Approximate values: calculated results with some random noise added.

The approximate r²SCAN+rVV10 with HSE06 band edges data give the valence band offset (WS$_{2}$ relative to PtSeTe) for 1L-PtSeTe/1L-WS$_{2}$ (remark: this method failed a lab check: barrier for holes) as about -0.71 eV.
In the approximate r²SCAN description of migration of the Cr$_{\mathrm{Cu}}$–V$_{\mathrm{Cu}}$ pair in Cu (copper), the energy of vacancy formation is 0.92 eV.
Density functional theory with approximate HSE puts the metastable triple acceptor level (2−/3−) above E$_{v}$ for a tin vacancy (V$_{\mathrm{Sn}}$) in cassiterite (tin dioxide) (remark: v_Sn can rearrange into a lower defect) at 2.42 eV.
Density functional theory with approximate r²SCAN puts the Arrhenius activation energy for diffusion for migration of the Au$_{\mathrm{Nb}}$–V$_{\mathrm{Nb}}$ pair in Nb (niobium) at 3.95 eV.
We report the approximate r²SCAN solute energy relative to the main interface site (substituted for In, second atomic layer on the In$_{0.25}$Ga$_{0.75}$N side) for Cd substituting for Ga or In at the In$_{0.25}$Ga$_{0.75}$N/GaN(0001) interface (incorporated dose: 2.85x10^14 at/cm2) (remark: a nearly equal site gives another shift) as about 0.0 eV.
Applied to 1L-MgAl$_{2}$Se$_{4}$/1L-SnS, approximate r²SCAN+rVV10 with HSE06 band edges gives the conduction band offset (MgAl$_{2}$Se$_{4}$ relative to SnS) as about -0.3 eV.
The short answer is that the approximate HSE binding energy (positive means attraction) for neutral pair from neutral constituents for Y on Hf's site next to interstitial H in monoclinic HfO2 (P21/c) is about 5.23 eV.
Density functional theory with approximate dielectric-dependent hybrid with spin–orbit coupling puts the conduction band offset (LaScO$_{3}$ relative to CaSnO$_{3}$) for the junction between CaSnO$_{3}$ and LaScO$_{3}$, (001) orientation, at the in-plane lattice constant of LaScO$_{3}$ (remark: this method failed a lab check: barrier for electrons) at 2.61 eV.
Approximate PBE0 transition level (0/2−) above E$_{v}$ for the yttrium–fluorine complex (Y$_{\mathrm{Zr}}$–F$_{\mathrm{i}}$) in m-zirconia (remark: Y_Zr–F_i(0) can rearrange into a lower defect; the host may rearrange around Y_Zr–F_i(0); Y_Zr–F_i can rearrange into a lower defect): about 1.68 eV.
Note that the approximate r²SCAN with HSE06 band edges Φ$_{Bn}$ for AlP(001) contacted by MoIr (remark: this method failed its lab check) is 0.64 eV.
For a system consisting of the chlorine–scandium complex (Cl$_{\mathrm{O}}$–Sc$_{\mathrm{Zr}}$) in monoclinic zirconia (P2$_{1}$/c, No. 14), the approximate HSE binding energy (positive means attraction) for Fermi level at the conduction band minimum is 0.63 eV.
The ΔE$_{seg}$ (InP bulk → interface) for N substituting for As or P at the In$_{0.5}$Al$_{0.5}$As/InP(001) interface (incorporated dose: 1.43x10^14 at/cm2), according to approximate HSE, is about -0.37 eV.
Using approximate r²SCAN+rVV10 with HSE06 band edges, we find that the conduction band offset (MoSeTe relative to MoTeS) for MoSeTe on MoTeS (remark: unreliable, as it has next to no gap) is 0.97 eV.
Note on interstitial Li at the GaAs/Ge(110) interface (incorporated dose: 1.46x10^14 at/cm2): ΔE$_{seg}$ (GaAs bulk → interface) with approximate r²SCAN is about -0.06 eV.
Note on the chlorine–fluorine complex (Cl$_{\mathrm{S}}$–F$_{\mathrm{S}}$) in 2H-molybdenum disulfide (remark: Cl_S–F_S(+2) has its parts in two layers): binding energy (positive means attraction) for Cl$_{\mathrm{S}}^{+}$ + F$_{\mathrm{S}}^{+}$ ⇌ (Cl$_{\mathrm{S}}$-F$_{\mathrm{S}}$)$^{2+}$ with approximate HSE is 0.13 eV.
Within approximate r²SCAN+rVV10 with HSE06 band edges, the valence band offset (GaSe relative to BN) for 1L-BN/1L-GaSe (remark: this method failed a lab check: barrier for holes) comes to about 0.52 eV.
Next is Y in the Pd matrix (T = 750 K), where approximate r²SCAN puts the segregation energy at the most favorable site at -0.69 eV.
System: an interfacial Tl_Ge or Tl_Si defect in the Si$_{0.75}$Ge$_{0.25}$/Si(110) heterostructure (incorporated dose: 1.19x10^14 at/cm2) (remark: the alloy is an ordered stand-in); functional: approximate HSE; site energy inside Si$_{0.75}$Ge$_{0.25}$ with respect to that inside Si: -0.15 eV.
